Learned estimates of DFT results for real and hypothetical materials (not calculations):

ML-HSE gives Rb₂CoF₅ (Pmmm) a birefringence of 0.027.

ML-HSE predicts that La₃Gd₉SnB₁₂O₃₈ (C2) has a birefringence of 0.033.

ML-r2SCAN and r2SCAN+rVV10 gives BiCaTe2 (Pnma) a birefringence of 0.668.

ML-HSE predicts that BaCaPtO₃ (C2/m) has a birefringence of 0.228.

ML-r2SCAN and r2SCAN+rVV10 gives Ag₄TiS₄ (P312) a birefringence of 0.089.

ML-HSE gives melilite-type Ca₂MgGe₂O₇ a birefringence of 0.021.

ML-HSE predicts that Sr₂NBr (R3̄m) has a birefringence of 0.038.

ML-HSE predicts that SbH₄Fe(HPO₃)₂ (P6₃mc) has a birefringence of 0.092.

ML-PBEsol+U predicts that FrAgF₃ (Pnma) has a birefringence of 0.285.

ML-HSE gives Ba₂ThS₆ (P4₂/nmc) a birefringence of 0.113.

ML-r²SCAN gives C₇H₁₂N₂O₆ (P2₁) a birefringence of 0.156.

ML-HSE predicts that Ca₂GeI₆ (P3̄1m) has a birefringence of 0.161.

ML-HSE predicts that NaTl₃V₈O₂₂ (C2/c) has a birefringence of 0.144.

ML-r2SCAN, of the electrons alone, at long wavelengths predicts that BaSr₃Hf₄ScGa₃O₁₈ (P1̄) has a birefringence of 0.021.

ML-HSE gives Li4CdSi2NiO8 (Pmn21) a birefringence of 0.046.

ML-HSE predicts that RaCdCuO3 (C2/m) has a birefringence of 0.271.

ML-r2SCAN+U and HSE06 predicts that johannsenite (CaMnSi₂O₆) has a birefringence of 0.032.

ML-r2SCAN, of the electrons alone, at long wavelengths predicts that ordered Sc₀.₅Ga₀.₅N (P2₁2₁2₁) has a birefringence of 0.063.

ML-HSE predicts that LaScSi₂O₇ (C2) has a birefringence of 0.052.

ML-r²SCAN predicts that KSmP₄O₁₂ (C2/c) has a birefringence of 0.022.

ML-r2SCAN+U and HSE06 predicts that ScCrF6 (Fm-3m) has a birefringence of 0.001.

ML-HSE gives BaInPSe (R3m) a birefringence of 0.174.

ML-HSE predicts that Y₈I₇BrO₈ (P4/nmm) has a birefringence of 0.136.

ML-HSE gives MgFeF5 (C2/c) a birefringence of 0.032.

ML-r2SCAN and r2SCAN+rVV10 gives LiAlP₂Se₆ (R3) a birefringence of 0.628.

ML-r2SCAN and HSE06 gives Ba2Gd2Ge4O13 (C2/c) a birefringence of 0.029.

ML-HSE predicts that Ca₃Sb₂O₂S₄ (P2₁/m) has a birefringence of 0.542.

ML-r2SCAN and r2SCAN+rVV10 gives Sr₃Ac₃Al₄Ag₃Se₁₅ (P2₁/m) a birefringence of 0.059.

ML-r2SCAN+U and HSE06 gives Y₇Ti₄Ni₄BiO₂₄ (R3) a birefringence of 0.052.

ML-HSE gives Li₂V₄O₁₁ (Fdd2) a birefringence of 0.229.

ML-HSE gives Y9VO20 (P1) a birefringence of 0.068.

ML-r2SCAN+U and HSE06 gives CuNi₃O₆ (P1̄) a birefringence of 0.671.